amorphous 87.6SiO2-12.4Li2O (mol%); ML-r2SCAN+rVV10 (remark: a learned potential made the glass); density 2.27 g/cm³
rhombohedral BaNiF6(10-10)/rhombohedral Bi2Se3(0001) heterojunction, lattice match 2; ML-r2SCAN+rVV10 with HSE06 band edges; valence offset (film less substrate) -3.67 eV